- amorphous Si87In13 oxynitride with 38% N: ML-r²SCAN (remark: a learned potential made the glass) static dielectric constant ε<sub>0</sub> 7.05